Hf$_{3}$AlN(001)/SiO$_{2}$(100) [I-42d] interface, fit 2
functional: ML-r2SCAN+rVV10 with HSE06 band edges
remark: this method failed a lab check
Schottky barrier Φ$_{n}$: 2.4 eV

BeCd$_{2}$O$_{3}$ [#63], Cd-on-Be antisite defect
functional: ML-DFT-HSE06
remark: further charges may be stable
E(0/1-) - E$_{VBM}$: 2.6 eV